Estimates for ideal, clean interfaces

Q: What does ML-estimated r2SCAN+rVV10 give for MoO2(001) (P42/mnm) on a HfO2(001) (P42/nmc) substrate (remark: this method failed a lab check: work of separation)?
A: The work of separation is 2.53 J/m².

Q: What does ML-estimated r2SCAN+rVV10 give for P-6m2 WN(10-10) on R-3m PtTe(0001)?
A: The work of separation is 0.58 J/m².

Q: What does ML-estimated r2SCAN+rVV10 give for MoSi2(001) (I4/mmm) on a TiSi(001) (Pnma) substrate?
A: The work of separation is 2.94 J/m².

Task: estimate the ML-estimated r2SCAN+rVV10 result for P6/mmm LaCu2(10-11) on Pm-3m LaB6(111).
Answer: work of separation 1.97 J/m²